Estimates from a network trained on simulations for known or invented materials

With ML-r2SCAN, we obtain for hexagonal ZnV4OC2 in P-6m2 a reflectivity for light of wavelength 650 nm of 54.5 %.

With ML-r2SCAN, we obtain for triclinic Ni2Re2Zn2Zr16P in P-1 a reflectivity for light of wavelength 650 nm of 58.0 %.

With ML-r2SCAN, we obtain for orthorhombic SnIr2RhMn2Y3 in Amm2 a reflectivity for light of wavelength 650 nm of 52.7 %.

Calculations on Y2MnCoSi2 in P21/m with ML-r2SCAN yield a reflectivity for light of wavelength 650 nm of 47.9 %.

With ML-r2SCAN, we obtain for tetragonal SnGa2Zn in P4/mmm a reflectivity for light of wavelength 650 nm of 91.2 %.

Calculations on Ba2In2Ga9Ir3Pd6 in R3m with ML-r2SCAN yield a reflectivity for light of wavelength 650 nm of 57.4 %.

Calculations on tetragonal Mn2MoP4 in P-42m with ML-r2SCAN yield a reflectivity for light of wavelength 650 nm of 49.1 %.

Calculations on Y2MgSi4AgIrRh in R3m with ML-r2SCAN yield a reflectivity for light of wavelength 650 nm of 51.3 %.

Calculations on Ca2Pt3ZnAl4 in P-4m2 with ML-r2SCAN yield a reflectivity for light of wavelength 650 nm of 72.5 %.

With ML-r2SCAN, we obtain for rhombohedral Pt8PdCa2Sr in R-3m a reflectivity for light of wavelength 650 nm of 64.5 %.

With ML-r2SCAN, we obtain for MgAg2Zn2 in P4/mbm a reflectivity for light of wavelength 650 nm of 71.6 %.

With ML-r2SCAN, we obtain for hexagonal Mo2GeB in P63/mmc a reflectivity for light of wavelength 650 nm of 52.4 %.

Calculations on orthorhombic ZnPt6W in Pmm2 with ML-r2SCAN yield a reflectivity for light of wavelength 650 nm of 62.6 %.

With ML-r2SCAN, we obtain for tetragonal PtCuGaCa in I4mm a reflectivity for light of wavelength 650 nm of 64.5 %.

Calculations on tetragonal CuPdSi in P4/nmm with ML-r2SCAN yield a reflectivity for light of wavelength 650 nm of 62.0 %.

Calculations on YMgBa6 in R-3m with ML-r2SCAN yield a reflectivity for light of wavelength 650 nm of 57.8 %.